# Predictions of a model fitted to DFT for real and hypothetical materials (not calculations)

When monoclinic SrSeO3 (space group P21, #4) is calculated with ML-r2SCAN meta-GGA, the static dielectric constant is 9.
When melt-quenched amorphous Te54Ge35As11 is calculated with ML-r2SCAN meta-GGA (remark: a learned potential made the glass), the static dielectric constant is 25.